Estimates, from a fitted model

For each compound: ML-estimated highest zone-centre phonon frequency [cm⁻¹]; ML-estimated melting temperature T_m [kelvins]
Ga4Mn2Rb2Se8Te = 290 1114
Rb2PtCl4 = 330 777
Nb2Te = 240 1954
Ge2N2Te (P-3m1) = 830 1165
CsCuGe2 = 350 766
Li3FeSb2O6 = 720 1086
Ti3Pt0.04O1.96 = 540 2260
BiTe3Tl3 = 140 705